Estimated by a model fitted to DFT

β-Ga2O3 (C2/m), single Se atom replacing O adjacent to N substituting for O; ML-estimated HSE06 (remark: shallow levels aren't counted); location of ε(+5/+4) above the valence band edge: 0.53 eV
CuAu-I ordered InGaAs2, Ba_Ga substitution next to an extra, interstitial Li atom, an ordered alloy; estimated HSE06; binding energy (positive if they attract) (Ba_Ga(0) + Li_i(+1) → Ba_Ga–Li_i(+1)): 0.32 eV